Estimates for ideal, clean interfaces

Compound & Functional & Interface separation energy [J/m²] \\
\hline
Pd (111) [Fm-3m]/VH$_2$ (110) [Fm-3m] & ML-estimated r2SCAN+rVV10 & 3.75 \\
R-3m Ba3Nb2O8(0001) on Fm-3m PbS(100) & ML-estimated r2SCAN+rVV10 & 0.41 \\